{"formula": "amorphous Ga12Ge7Se70S11", "xc": "an ML model of a learned potential", "density ρ [g/cc]": 4.01}
{"formula": "amorphous Ge34Se41Te25", "xc": "an ML model of a learned potential", "density ρ [g/cc]": 4.58}
{"formula": "amorphous Te0.67As0.24Si0.09", "xc": "an ML model of a learned potential", "density ρ [g/cc]": 5.20}
{"formula": "amorphous Sr0.48Ge0.42La0.1O1.47", "xc": "an ML model of a learned potential", "density ρ [g/cc]": 4.40}
{"formula": "amorphous Ta0.6Si0.4O2.3", "xc": "an ML model of a learned potential", "density ρ [g/cc]": 4.92}
{"formula": "amorphous silicon titanium scandium oxynitride (Si0.72Ti0.15Sc0.13O1.049N0.59)", "xc": "an ML model of a learned potential", "density ρ [g/cc]": 2.89}
{"formula": "amorphous Y26Ge37S29Se8", "xc": "an ML model of a learned potential", "density ρ [g/cc]": 4.63}
{"formula": "amorphous Ta0.55Si0.45O2.27", "xc": "an ML model of a learned potential", "density ρ [g/cc]": 4.72}